# A fitted model's guesses for materials that may not exist (not calculations)

At the ML-DFT (r2SCAN) level, the interface between Nb3Hf and a-SiO2 (remark: a learned potential made the glass) shows a unrelaxed work of separation of 2.64 J/m².
At the ML-DFT (r2SCAN) level, RhTa on amorphous SiO2 (remark: a learned potential made the glass) shows a unrelaxed work of separation of 1.46 J/m².
At the ML-DFT (r2SCAN) level, the interface between crystalline PdRu and a-Al2O3 (remark: a learned potential made the glass) shows a unrelaxed work of separation of 1.20 J/m².
At the ML-DFT (r2SCAN) level, the interface between Ta3Ru and a-HfO2, with 2 interfacial O atoms per nm² (remark: a learned potential made the glass) shows a unrelaxed work of separation of 3.41 J/m².
According to ML-DFT (r2SCAN), the interface between Pt3Hf and a-Al2O3, with 7 interfacial O atoms per nm² (remark: a learned potential made the glass) has a unrelaxed work of separation of 3.06 J/m².
At the ML-DFT (r2SCAN) level, ScTa on amorphous HfSiO4 with 7 O/nm² between them (remark: a learned potential made the glass) shows a unrelaxed work of separation of 2.37 J/m².
At the ML-DFT (r2SCAN) level, the interface between Al3Ir and a-HfO2 (remark: a learned potential made the glass) shows a unrelaxed work of separation of 2.20 J/m².
According to ML-DFT (r2SCAN), the interface between AuCo and a-HfSiO4, with 4.5 interfacial O atoms per nm² (remark: a learned potential made the glass) has a unrelaxed work of separation of 1.41 J/m².